Surrogate-model predictions

[ML-predicted hybrid DFT (HSE06)] 3C-SiC in F-43m, No. 216, Cu(i)-F(i) pair: binding energy (positive if they attract) (between neutral defects) = 3.14 eV